Estimated by a model fitted to DFT

- GaSb [F-43m], Au migration by the interstitial mechanism, zinc-blende, charge +1: ML-predicted DFT-r2SCAN migration barrier 0.34 eV
- Sc2O3 [Ia-3], Ca migration by the vacancy mechanism, bixbyite, on Sc's site, paired with a vacancy of Sc, charge -4: ML-predicted DFT-HSE06 migration barrier 2.58 eV
- rhombohedral lithium tantalate, migration of the S_O–V_O pair, neutral charge state: ML-estimated DFT-HSE06 migration barrier 3.56 eV
- orthorhombic yttrium fluoride, copper interstitial migration, neutral charge state: estimated DFT-HSE06 migration barrier 0.69 eV
- cuprite copper(I) oxide, tungsten interstitial migration, neutral charge state: ML-estimated DFT-r2SCAN migration barrier 0.89 eV
- TiN [Fm-3m], O migration by the vacancy mechanism, rock-salt, on Ti's site, paired with a vacancy of Ti: ML-estimated DFT-r2SCAN migration barrier 4.33 eV
- LaAlO3 [R-3c], H migration by the interstitial mechanism, rhombohedral, charge +1: ML-estimated DFT-HSE06 migration barrier 0.54 eV
- garnet YAG, molybdenum interstitial migration, 2+ charge state: ML-predicted DFT-r2SCAN migration barrier 1.15 eV
- rutile titanium dioxide, molybdenum interstitial migration, 3+ charge state: ML-DFT-r2SCAN migration barrier 1.84 eV
- wurtzite beryllium oxide, palladium interstitial migration, neutral charge state: ML-predicted DFT-HSE06 migration barrier 0.57 eV
- zircon-type ZrSiO₄, bromine interstitial migration, 1- charge state: ML-predicted DFT-HSE06 migration barrier 0.19 eV
- bulk 2H-tungsten diselenide, gold interstitial migration, 1+ charge state: ML-predicted DFT-HSE06 migration barrier 0.77 eV
- rhombohedral yttrium oxyfluoride, iron interstitial migration, 3+ charge state: surrogate DFT-r2SCAN migration barrier 2.27 eV
- zinc-blende gallium phosphide, molybdenum interstitial migration, 2+ charge state: ML-predicted DFT-HSE06 migration barrier 1.33 eV
- bixbyite indium(III) oxide, phosphorus interstitial migration, 3+ charge state: surrogate DFT-r2SCAN migration barrier 1.65 eV
- rutile germania, antimony interstitial migration, 5+ charge state: surrogate DFT-r2SCAN migration barrier 2.05 eV